Neural-network predictions for materials that may not exist

[an ML model of the study of a defect (r²SCAN+rVV10, against HSE06's band edges, with one trapped carrier's self-interaction removed)] orthorhombic Ba3ScBi3 in Cmce, orthorhombic, oxygen-on-scandium substitution (OSc) (remark: further charges may be stable): defect's formation energy in mid-gap, under the growth that favours it = 2.5 eV
[ML-r²SCAN+rVV10] amorphous Zr67Zn33 oxide (remark: a learned potential made the glass): Young's modulus = 127 GPa
[ML-DFT (r2SCAN)] orthorhombic KBa(BH4)3 in Pna2_1, orthorhombic: static permittivity = 6.2
[ML-RPBE] monoclinic CePd2As2(100) surface in P2_1/m, monoclinic: adsorption energy of CO by RPBE = -0.8 eV
[ML-DFT (r2SCAN)] orthorhombic YPd2Ge2 in Pmmm, orthorhombic: plasma frequency = 5.0 eV
[ML-DFT (r2SCAN)] amorphous titanium-iron (64 at.% Ti and 36 at.% Fe) (remark: a learned potential made the glass): formation energy = 0.0 eV/atom
[an ML model of a learned potential] amorphous Si22.1Y6Sc4.6Ti2.5O64.9: density = 2.9 g/cm³
[ML-DFT (r2SCAN)] Ga in P63/mmc, dilute Mn solute: heat of solution from its element = -0.1 eV